Machine-learning estimates, not calculations

We ran ML-estimated r²SCAN+rVV10 on a Ti8C5(01-15) [R-3m]/FeRh(110) [Pm-3m] stack and found that its ideal work of separation (W_sep) is 3.5 J/m².
We ran ML-estimated r²SCAN+rVV10 on a LaPb3(100) [Pm-3m]/Ti(10-10) [P63/mmc] stack and found that its ideal work of separation (W_sep) is 2.5 J/m².
We ran ML-estimated r²SCAN+rVV10 on a Ti2GaC(0001) [P63/mmc]/Cu3VS4(110) [P-43m] stack (remark: this method failed a lab check: work of separation) and found that its ideal work of separation (W_sep) is 2.8 J/m².
When a NiS(10-11) [R3m]/MoN(11-20) [P63mc] stack is calculated with ML-estimated r²SCAN+rVV10, the ideal work of separation (W_sep) is 2.8 J/m².
We ran ML-estimated r²SCAN+rVV10 on a NiSi(111) [Pnma]/NbP(101) [I41md] stack and found that its ideal work of separation (W_sep) is 3.7 J/m².
We ran ML-estimated r²SCAN+rVV10 on a MoB(001) [I41/amd]/HfSi2(010) [Cmcm] stack and found that its ideal work of separation (W_sep) is 4 J/m².
When C2/m As2Te3(001) on R-3c PrAlO3(01-12) is calculated with ML-estimated r²SCAN+rVV10, the ideal work of separation (W_sep) is 0.7 J/m².
When Pm-3n V3Sb(100) on Fddd TiGe2(111) is calculated with ML-estimated r²SCAN+rVV10, the ideal work of separation (W_sep) is 3.3 J/m².
When a WSi2(101) [I4/mmm]/ZrN(100) [Fm-3m] stack is calculated with ML-estimated r²SCAN+rVV10, the ideal work of separation (W_sep) is 2.4 J/m².
We ran ML-estimated r²SCAN+rVV10 on a MoO2(010) [P21/c]/CaPtF6(01-12) [R-3] stack (remark: this method failed a lab check: work of separation) and found that its ideal work of separation (W_sep) is 0.9 J/m².
When a ScGe2(010) [Cmcm]/BaGeF6(01-12) [R-3m] stack is calculated with ML-estimated r²SCAN+rVV10 (remark: this method failed a lab check: work of separation), the ideal work of separation (W_sep) is 1 J/m².
We ran ML-estimated r²SCAN+rVV10 on an Y5Si3(10-10) [P63/mcm]/Nb2AlC(0001) [P63/mmc] stack and found that its ideal work of separation (W_sep) is 3.8 J/m².
We ran ML-estimated r²SCAN+rVV10 on a TiGa3(001) [I4/mmm]/ZnS(100) [F-43m] stack (remark: this method failed a lab check: work of separation) and found that its ideal work of separation (W_sep) is 1.9 J/m².
We ran ML-estimated r²SCAN+rVV10 on TiAl(101) on CdF2(111) (fluorite structure) (remark: this method failed a lab check: a work of adhesion's change between two substrates) and found that its separation work is 1.9 J/m².
When a film of Na(110) on Mo-terminated Mo2B(001) is calculated with ML-estimated r²SCAN+rVV10 (remark: this method has passed no lab check, and failed one on pairs that react), the separation work is 1.4 J/m².
We ran ML-estimated r²SCAN+rVV10 on a NiAl(111) [Pm-3m]/NaYS2(0001) [R-3m] stack (remark: this method failed a lab check: work of separation) and found that its ideal work of separation (W_sep) is 1.1 J/m².
When a FeCo(110) [Pm-3m]/LaCuO3(01-12) [R-3c] stack is calculated with ML-estimated r²SCAN+rVV10, the ideal work of separation (W_sep) is 4.2 J/m².
When a TmAu(110) [Pm-3m]/Ti3Ge(110) [I-4] stack is calculated with ML-estimated r²SCAN+rVV10, the ideal work of separation (W_sep) is 2.5 J/m².
We ran ML-estimated r²SCAN+rVV10 on a MnPd(001) [P4/mmm]/CaMg2Sb2(0001) [P-3m1] stack (remark: this method failed a lab check: work of separation) and found that its ideal work of separation (W_sep) is 1.7 J/m².
We ran ML-estimated r²SCAN+rVV10 on a PtS(101) [P42/mmc]/Sr3Sn2O7(100) [Cmcm] stack and found that its ideal work of separation (W_sep) is 0.7 J/m².
We ran ML-estimated r²SCAN+rVV10 on a Ta2Si(211) [I4/mcm]/PrB6(111) [Pm-3m] stack and found that its ideal work of separation (W_sep) is 2.9 J/m².
When Fm-3m Au(110) on I41/a SrMoO4(112) is calculated with ML-estimated r²SCAN+rVV10 (remark: this method failed a lab check: work of separation), the ideal work of separation (W_sep) is 0.6 J/m².
We ran ML-estimated r²SCAN+rVV10 on a film of CuAu(101) on Ta-terminated TaB2(0001) (remark: this method has passed no lab check, and failed one on pairs that react) and found that its separation work is 4 J/m².
When Fm-3m LaTe(100) on P21/m ZrTe3(001) is calculated with ML-estimated r²SCAN+rVV10, the ideal work of separation (W_sep) is 1.2 J/m².